Estimates from a network trained on simulations for materials that may not exist

- amorphous Ba-La-O (cation ratio Ba:La = 89:11): ML-DFT-r2SCAN (remark: a learned potential made the glass) static dielectric constant 18.3
- amorphous gallium silicon aluminum tin oxide (Ga₀.₄Si₀.₂₂Al₀.₂Sn₀.₁₈O₁.₇): ML-DFT-r2SCAN (remark: a learned potential made the glass) static dielectric constant 9.4
- amorphous S72Ge28 oxide: ML-DFT-r2SCAN (remark: a learned potential made the glass) static dielectric constant 6.15
- amorphous Si73Al18B9 oxynitride with 27% N: ML-DFT-r2SCAN (remark: a learned potential made the glass) static dielectric constant 5.46
- amorphous (In₀.₆₁Bi₀.₃₉)₂O₃: ML-DFT-r2SCAN (remark: a learned potential made the glass) static dielectric constant 20.5
- amorphous zinc tin gallium oxide (Zn₀.₆₈Sn₀.₂Ga₀.₁₂O₁.₂₆): ML-DFT-r2SCAN (remark: a learned potential made the glass) static dielectric constant 13.5
- amorphous Si30Se51S19: ML-DFT-r2SCAN (remark: a learned potential made the glass) static dielectric constant 5.40
- amorphous Zr-Si-B-O (36 at.% Si, 11 at.% B and 6 at.% O, balance Zr, mass density 2.405 g cm⁻³): ML-DFT-r2SCAN (remark: a learned potential made the glass) static dielectric constant 17.9